Task: estimate the ML-r2SCAN result for Ru2Al2Sn (space group I4/mmm).
Answer: ρ0λ product 28.0 ×10⁻¹⁶ Ω m²

Q: What does ML-r2SCAN give for Pt5AuZn2 (space group Pbam, orthorhombic)?
A: The elastic tensor component C13 is 186 GPa.